Surrogate-model predictions

compound  symmetry  case  theory  remark  result
α-Al2O3  -  Li on Al's site next to Si on Al's site  ML-estimated HSE06  shallow levels aren't counted  ε(+1/0) − E_V 0.88 eV
3C-SiC  -  N-on-Si substitution next to a single Te atom replacing Si  surrogate HSE06  shallow levels aren't counted  E(+3/+2) − E_VBM 0.91 eV
monoclinic HfO2  P21/c  La at a Hf site next to interstitial Cr  ML-predicted HSE06  shallow levels aren't counted  transition level above valence band (+3/+2) 1.3 eV
monoclinic ZrO2  -  B occupying one Zr site directly beside K at an interstitial site  estimated HSE06  shallow levels aren't counted  location of ε(0/-1) above the valence band edge 4.85 eV